Crystal & Theory & Electron injection barrier [eV] \\
\hline
Nb(110) on a Si-terminated La2SiO5(010) substrate & ML-r²SCAN+rVV10 with HSE06 band edges & 1.64 \\
Ni(001) on TiO2-ended SrTiO3(001) (cubic perovskite structure) & ML-r²SCAN+rVV10 with HSE06 band edges & 0.38 \\
Al(111) on a MgTiO3(10−14) substrate & ML-r²SCAN+rVV10 with HSE06 band edges & 0.75 \\
Cr(110) on an α-silicon nitride-type Si3N4(10−10) substrate & ML-r²SCAN+rVV10 with HSE06 band edges & 3.61 \\
Ir(111) on a KCl(110) substrate & ML-r²SCAN+rVV10 with HSE06 band edges & 3.27 \\
K(110) on SrHfO3(001) (orthorhombic perovskite structure) & ML-r²SCAN+rVV10 with HSE06 band edges & 1.01 \\
CuZn(110) on an YTaO4(−111) substrate & ML-r²SCAN+rVV10 with HSE06 band edges & 1.73 \\
Cd(0001) on an AlF3(11−20) substrate & ML-r²SCAN+rVV10 with HSE06 band edges & 1.11 \\
Mg(0001) on an AlPO4(10−12) substrate & ML-r²SCAN+rVV10 with HSE06 band edges & 2.00 \\
Pb(111) on a Na2O(110) substrate & ML-r²SCAN+rVV10 with HSE06 band edges & 0.75 \\
V(110) on a PbF2(110) substrate & ML-r²SCAN+rVV10 with HSE06 band edges & 2.11 \\
Tl(0001) on an YTaO4(010) substrate & ML-r²SCAN+rVV10 with HSE06 band edges & 0.89 \\
Rh(001) on a Sn-terminated SrSnO3(010) substrate & ML-r²SCAN+rVV10 with HSE06 band edges & 1.30 \\
Ir(111) on a MgF2(100) substrate & ML-r²SCAN+rVV10 with HSE06 band edges & 3.50 \\
Tl(0001) on a layered boron nitride-type BN(0001) substrate & ML-r²SCAN+rVV10 with HSE06 band edges & 2.32 \\
CuZn(110) on a NaF(001) substrate & ML-r²SCAN+rVV10 with HSE06 band edges & 4.11 \\
Zn(0001) on a LiF(110) substrate & ML-r²SCAN+rVV10 with HSE06 band edges & 5.71 \\
CuPd(110) on a LaInO3(100) substrate & ML-r²SCAN+rVV10 with HSE06 band edges & 1.91 \\
Ru(0001) on an AlF3(01−12) substrate & ML-r²SCAN+rVV10 with HSE06 band edges & 2.34 \\
Sb(0001) on a BaWO4(001) substrate & ML-r²SCAN+rVV10 with HSE06 band edges & 2.57 \\
Pd(111) on CdF2(110) (fluorite structure) & ML-r²SCAN+rVV10 with HSE06 band edges & 1.44 \\
Re(0001) on SrF2(111) (fluorite structure) & ML-r²SCAN+rVV10 with HSE06 band edges & 3.38 \\
Fe(110) on a CaSnO3(001) substrate & ML-r²SCAN+rVV10 with HSE06 band edges & 0.33 \\
Tl(0001) on a LaAlO3(11−20) substrate & ML-r²SCAN+rVV10 with HSE06 band edges & 1.27 \\
Sn(100) on a KBr(110) substrate & ML-r²SCAN+rVV10 with HSE06 band edges & 2.52 \\
Pt3Sn(111) on Ti-ended CaTiO3(010) (orthorhombic perovskite structure) & ML-r²SCAN+rVV10 with HSE06 band edges & 0.89 \\
Cr(110) on a TeO2(100) substrate & ML-r²SCAN+rVV10 with HSE06 band edges & 1.84 \\
Ti(0001) on ZnF2(110) (rutile structure) & ML-r²SCAN+rVV10 with HSE06 band edges & 1.13 \\
CuZn(110) on GeO2(110) (rutile structure) & ML-r²SCAN+rVV10 with HSE06 band edges & 0.63 \\
Pb(111) on a diamond-type C(111) substrate & ML-r²SCAN+rVV10 with HSE06 band edges & 3.77 \\
CuAu(101) on a rutile-type SiO2(110) substrate & ML-r²SCAN+rVV10 with HSE06 band edges & 3.51 \\
Sc(0001) on an YF3(010) substrate & ML-r²SCAN+rVV10 with HSE06 band edges & 2.69 \\